ML-r2SCAN with HSE06 band edges gives Y$_2$In deposited on Ga$_2$AsSb(001) (remark: this method failed a lab check) an electron barrier of -0.19 eV.
ML-r2SCAN with HSE06 band edges gives LaB$_6$ deposited on BP(110) (remark: this method failed a lab check) an electron barrier of 1.23 eV.
ML-r2SCAN with HSE06 band edges gives SrVO$_3$ deposited on CdS(000$\bar{1}$) (remark: this method failed a lab check) an electron barrier of 0.48 eV.
ML-r2SCAN with HSE06 band edges predicts that Er deposited on 3C-SiC(100) (remark: this method failed a lab check; 4f levels left out) has an electron barrier of 0.41 eV.
ML-r2SCAN with HSE06 band edges predicts that ErS deposited on diamond(100) (remark: this method failed a lab check; 4f levels left out) has an electron barrier of 4.58 eV.
ML-r2SCAN with HSE06 band edges predicts that WC deposited on AlSb(110) (remark: this method failed a lab check) has an electron barrier of 0.79 eV.
ML-r2SCAN with HSE06 band edges predicts that Pt$_5$Ga$_3$ deposited on ZnO(000$\bar{1}$) (remark: this method failed a lab check) has an electron barrier of 0.09 eV.
ML-r2SCAN with HSE06 band edges gives Ti2Pd on BeTe(110) (remark: this method failed a lab check) an electron barrier of 1.45 eV.
ML-r2SCAN with HSE06 band edges predicts that Hf2Cu on InGaAs2(001) (remark: this method failed a lab check) has an electron barrier of -0.18 eV.
ML-r2SCAN with HSE06 band edges gives PdH deposited on O-terminated diamond(100) (remark: this method failed a lab check) an electron barrier of 3.28 eV.
ML-r2SCAN with HSE06 band edges gives PtGe$_2$ deposited on AlN(0001) (remark: this method failed a lab check) an electron barrier of 2.79 eV.
ML-r2SCAN with HSE06 band edges gives RuGa on AlN(10-10) (remark: this method failed a lab check) an electron barrier of 2.88 eV.
ML-r2SCAN with HSE06 band edges gives TiS deposited on AlP(001) (remark: this method failed a lab check) an electron barrier of 0.67 eV.
ML-r2SCAN with HSE06 band edges gives Ti$_2$Ga deposited on GaN(0001) (remark: this method failed a lab check) an electron barrier of 0.46 eV.
ML-r2SCAN with HSE06 band edges predicts that LaOs$_2$ deposited on β-Ga$_2$O$_3$(100) (remark: this method failed a lab check) has an electron barrier of 0.10 eV.
ML-r2SCAN with HSE06 band edges predicts that Pt$_2$Ga$_3$ deposited on c-BN(001) (remark: this method failed a lab check) has an electron barrier of 3.25 eV.
ML-r2SCAN with HSE06 band edges predicts that ZrGe deposited on Cd$_2$SeTe(001) (remark: this method failed a lab check) has an electron barrier of 0.03 eV.
ML-r2SCAN with HSE06 band edges gives HfPd$_3$ deposited on Si(111) (remark: this method failed a lab check) an electron barrier of 0.61 eV.
ML-r2SCAN with HSE06 band edges predicts that VRh$_3$ deposited on F-terminated diamond(111) (remark: this method failed a lab check) has an electron barrier of 0.87 eV.
ML-r2SCAN with HSE06 band edges predicts that HfGe$_2$ deposited on InAlAs$_2$(110) (remark: this method failed a lab check) has an electron barrier of 0.49 eV.
ML-r2SCAN with HSE06 band edges gives YPd$_3$ deposited on Si(100) (remark: this method failed a lab check) an electron barrier of 0.50 eV.
ML-r2SCAN with HSE06 band edges predicts that RuZn3 on N-terminated diamond(001) (remark: this method failed a lab check) has an electron barrier of 3.39 eV.
ML-r2SCAN with HSE06 band edges predicts that Ir$_2$P deposited on GaP(100) (remark: this method failed a lab check) has an electron barrier of 1.16 eV.
ML-r2SCAN with HSE06 band edges predicts that TaIr deposited on ZnO(10$\bar{1}$0) (remark: this method failed a lab check) has an electron barrier of -0.19 eV.